These notes report only estimates from a machine-learned model of what the named methods would give, not calculations or measurements. Some random noise has been added.

For a system consisting of As at a site normally held by La paired with the Nb_i defect at nearest-neighbour distance in LaAlO3 (remark: all defects neutral), the estimated HSE06 defect-defect binding energy is about 4.7 eV.
The short answer is that the estimated HSE06 pair stabilization energy (energy saved by combining two neutral defects into a neutral complex) for the 1NN complex of substitutional Ru on the Hf site with the Sc-on-Hf substitution in HfO2 (Pca21) is 0.6 eV.
Q: What is the estimated HSE06 neutral complex binding energy for the centre in zinc-blende ZnSe resulting from the capture of a single Mn interstitial by the Se vacancy? A: 2.1 eV.
The estimated HSE06 functional places the defect-pair binding energy (all species neutral, positive for attraction) for one Cr atom in an interstitial position and Ru at a site normally held by Ga side by side in GaAs (F-43m) at 1.7 eV.
